Surrogate-model predictions

According to ML-r2SCAN+rVV10, cubic KTaO3 (110) grown on cubic Ba2MgWO6 (100) has a work of interfacial separation of 1.17 J/m2.

According to ML-r2SCAN+rVV10, orthorhombic PtSi (100) grown on antiperovskite Ti3InN (100) has a work of interfacial separation of 3.36 J/m2.

According to ML-r2SCAN+rVV10, P6/mmm NbAu2(10-10) on P4/mmm MnAl(001) has a work of interfacial separation of 4.4 J/m2.

At the ML-r2SCAN+rVV10 level, Pa-3 SrN2O6(100) on P-3m1 Pr2O2S(01-11) shows a work of interfacial separation of 0.54 J/m2.

According to ML-r2SCAN+rVV10, orthorhombic LaYO3 (001) grown on cubic SnF3 (110) has a work of interfacial separation of 1.34 J/m2.

According to ML-r2SCAN+rVV10, fcc Ag (100) grown on cubic LaSb (100) has a work of interfacial separation of 1.36 J/m2.

At the ML-r2SCAN+rVV10 level, orthorhombic CoB (001) grown on M-LiTa3O8 (010) (remark: this method failed a lab check: work of separation) shows a work of interfacial separation of 1.8 J/m2.

According to ML-r2SCAN+rVV10, orthorhombic BaAg2 (011) grown on δ-NbN (100) has a work of interfacial separation of 1.09 J/m2.

According to ML-r2SCAN+rVV10, orthorhombic CoB (210) grown on marcasite-type NiSb2 (010) has a work of interfacial separation of 1.88 J/m2.

According to ML-r2SCAN+rVV10, fcc Au (110) grown on fcc Al (110) has a work of interfacial separation of 3.25 J/m2.

At the ML-r2SCAN+rVV10 level, Cmcm BaZnOS(010) on I-4 ZnAl2Te4(100) shows a work of interfacial separation of 0.21 J/m2.

According to ML-r2SCAN+rVV10, P-421c Pd4S(001) on R-3m Bi2Te2S(0001) (remark: this method failed a lab check: work of separation) has a work of interfacial separation of 1.45 J/m2.

At the ML-r2SCAN+rVV10 level, cubic ZrRh3 (111) grown on rhombohedral MgPdF6 (01-12) (remark: this method failed a lab check: work of separation) shows a work of interfacial separation of 3.53 J/m2.

At the ML-r2SCAN+rVV10 level, Fm-3m DyH2(110) on R-3m CaCN2(01-12) (remark: this method failed a lab check: work of separation) shows a work of interfacial separation of 0.93 J/m2.

According to ML-r2SCAN+rVV10, α-V2C (110) grown on γ′-Cu3Al (100) has a work of interfacial separation of 3.63 J/m2.

At the ML-r2SCAN+rVV10 level, orthorhombic CaTi2O4 (010) grown on orthorhombic Rb2PtS2 (011) (remark: this method failed a lab check: work of separation) shows a work of interfacial separation of 0.91 J/m2.

According to ML-r2SCAN+rVV10, F-43m GaAs(100) on P4/nmm BiOI(001) has a work of interfacial separation of 0.34 J/m2.

According to ML-r2SCAN+rVV10, cubic NaCl (110) grown on monoclinic Bi2In4S9 (001) has a work of interfacial separation of 0.6 J/m2.

According to ML-r2SCAN+rVV10, P6/mmm YSi2(10-11) on I41/amd HfSiO4(101) (remark: this method failed a lab check: work of separation) has a work of interfacial separation of 1.07 J/m2.

At the ML-r2SCAN+rVV10 level, LiGaO2 (010) covered by Al (111) (remark: this method failed a lab check: a work of adhesion's change between two substrates) shows a work of separation (WoS) of 1.53 J/m2.

At the ML-r2SCAN+rVV10 level, cubic ScAl3 (100) grown on β′-TaRu (101) shows a work of interfacial separation of 3.71 J/m2.

According to ML-r2SCAN+rVV10, half-Heusler TaRuSb (100) grown on tetragonal AgAlSe2 (101) has a work of interfacial separation of 1.56 J/m2.

At the ML-r2SCAN+rVV10 level, YTaO4 (010) covered by Os (0001) (remark: this method failed a lab check: a work of adhesion's change between two substrates) shows a work of separation (WoS) of 0.88 J/m2.

At the ML-r2SCAN+rVV10 level, MAX-phase Zr2InN (0001) grown on orthorhombic SrCO3 (100) (remark: this method failed a lab check: work of separation) shows a work of interfacial separation of 1.33 J/m2.

At the ML-r2SCAN+rVV10 level, rhombohedral RbErO2 (10-14) grown on cubic Cs2TeCl6 (110) shows a work of interfacial separation of 0.42 J/m2.

According to ML-r2SCAN+rVV10, cubic Ba3SnO (110) grown on monoclinic Pt3Si (10-1) has a work of interfacial separation of 2.24 J/m2.

At the ML-r2SCAN+rVV10 level, 6H SiC (0001)A grown on rhombohedral B6As (01-12) shows a work of interfacial separation of 3.44 J/m2.

According to ML-r2SCAN+rVV10, P6/mmm LaZn5(0001) on Fm-3m PrH2(110) has a work of interfacial separation of 1.63 J/m2.

According to ML-r2SCAN+rVV10, TaC (110) covered by CuZn (110) (remark: this method has passed no lab check, and failed one on pairs that react) has a work of separation (WoS) of 3.44 J/m2.

According to ML-r2SCAN+rVV10, hexagonal MnBi (10-10) grown on stannite Cu2CdGeTe4 (001) (remark: this method failed a lab check: work of separation) has a work of interfacial separation of 0.73 J/m2.

According to ML-r2SCAN+rVV10, P21/m Pt6Si5(001) on Fd-3m NdMg2(110) has a work of interfacial separation of 3.29 J/m2.

At the ML-r2SCAN+rVV10 level, cubic CrN (100) grown on orthorhombic LaFeO3 (100) shows a work of interfacial separation of 1.54 J/m2.